Estimated by a model fitted to DFT

compound  theory  remark  work of separation [J/m²]
YSi2(001) [I41/amd] grown on Si(100) [Fd-3m]  ML-r2SCAN+rVV10  this method failed a lab check: work of separation  2.99
Co2MnGa(100) [Fm-3m] grown on IrO2(110) [P42/mnm]  ML-r2SCAN+rVV10  -  3.97
Pt(110) [Fm-3m] grown on Ga2AsP(100) [P-4m2] [zincblende (110)]  ML-r2SCAN+rVV10  this method failed a lab check: work of separation  3.22
Fm-3m Ni(110) on P-3m1 Ba5Ta4O15(0001)  ML-r2SCAN+rVV10  this method failed a lab check: work of separation  0.86
SrGeTeO6(0001) [P312] grown on Si2N2O(010) [Cmc21]  ML-r2SCAN+rVV10  -  2.09
NiB(010) [Cmcm] grown on TbHg(100) [Pm-3m]  ML-r2SCAN+rVV10  -  3.21
O-ended delafossite-type PdCoO2(0001) covered by Co(0001)  ML-r2SCAN+rVV10  this method has passed no lab check, and failed one on pairs that react  3.41
Co2Si(101) [Pnma] grown on Sb2Te3(0001) [R-3m]  ML-r2SCAN+rVV10  this method failed a lab check: work of separation  1.9